Predictions of a model fitted to DFT for materials that may not exist (not simulated directly):

[ML-r²SCAN with HSE06's shift] amorphous Ca72Ge14W14 oxide (remark: a learned potential made the glass; this method failed a lab check): real part of the refractive index at 633 nm = 1.844
[ML-r²SCAN with HSE06's shift] a-Ge₂₀.₅Al₂₀.₅O₃₃N₂₅.₉ (remark: a learned potential made the glass; this method failed a lab check): real part of the refractive index at 633 nm = 1.958
[ML-r²SCAN with HSE06's shift] a-SiCaNbBOxNy (Si:Ca:Nb:B = 67:14:13:6, O:N = 72:28) (remark: a learned potential made the glass; this method failed a lab check): real part of the refractive index at 633 nm = 1.784
[ML-r²SCAN with HSE06's shift] a-Nb-Si-O (cation ratio Nb:Si = 60:40) (remark: a learned potential made the glass; this method failed a lab check): real part of the refractive index at 633 nm = 1.859
[ML-r²SCAN with HSE06's shift] a-IGZO (Ga:Zn:In = 54:38:8) (remark: a learned potential made the glass; this method failed a lab check): real part of the refractive index at 633 nm = 1.948
[ML-r²SCAN with HSE06's shift] amorphous P/Ge-doped SiO₂ (6 cation % P and 2 cation % Ge) (remark: a learned potential made the glass; this method failed a lab check): real part of the refractive index at 633 nm = 1.466
[ML-r²SCAN with HSE06's shift] a-Si₃₇.₁Sr₅.₁O₁₅N₄₂.₈ (remark: a learned potential made the glass; this method failed a lab check): real part of the refractive index at 633 nm = 1.901
[ML-r²SCAN with HSE06's shift] a-Ca-B-O (cation ratio Ca:B = 51:49) (remark: a learned potential made the glass; this method failed a lab check): real part of the refractive index at 633 nm = 1.678
[ML-r²SCAN with HSE06's shift] amorphous Pb74Mo26 oxide (remark: a learned potential made the glass; this method failed a lab check): real part of the refractive index at 633 nm = 2.226
[ML-r²SCAN with HSE06's shift] a-(Ge₀.₇Si₀.₁₉Te₀.₁₁)O₂ (remark: a learned potential made the glass; this method failed a lab check): real part of the refractive index at 633 nm = 1.662
[ML-r²SCAN with HSE06's shift] amorphous Ti41Nb31Hf28 oxide (remark: a learned potential made the glass; this method failed a lab check): real part of the refractive index at 633 nm = 2.251
[ML-r²SCAN with HSE06's shift] a-Al-Y-Hf-Ti-O (cation ratio Al:Y:Hf:Ti = 49:31:15:5) (remark: a learned potential made the glass; this method failed a lab check): real part of the refractive index at 633 nm = 1.884
[ML-r²SCAN with HSE06's shift] a-Nb₂₀Y₁₇.₈O₃₃N₂₉.₂ (remark: a learned potential made the glass; this method failed a lab check): real part of the refractive index at 633 nm = 2.468
[ML-r²SCAN with HSE06's shift] amorphous In44Si31Zn25 oxide (remark: a learned potential made the glass; this method failed a lab check): real part of the refractive index at 633 nm = 1.865
[ML-r²SCAN with HSE06's shift] a-Ti₂₃.₉Si₁₃.₄O₃₈.₉N₂₃.₈ (remark: a learned potential made the glass; this method failed a lab check): real part of the refractive index at 633 nm = 2.347
[ML-r²SCAN with HSE06's shift] amorphous Al44Si42K14 oxide (remark: a learned potential made the glass; this method failed a lab check): real part of the refractive index at 633 nm = 1.514